Surrogate-model predictions

{"formula": "SiC", "sg": "P63mc", "case": "Ca migration by the vacancy mechanism, 4H, on C's site, paired with a vacancy of C, charge +2", "xc": "surrogate DFT-r2SCAN", "migration barrier [eV]": 4.81}